Values estimated by a neural network for real and hypothetical materials (not simulated directly):

[ML-r2SCAN+rVV10 with HSE06 band edges] Ni₂Ge (100) contact on BaGeO₃ (001) (remark: this method failed a lab check): n-type Schottky barrier = 1.32 eV
[ML-r2SCAN+rVV10 with HSE06 band edges] AuSn (101̄0) contact on Sr₃SiO (010) (remark: this method failed a lab check): n-type Schottky barrier = 0.74 eV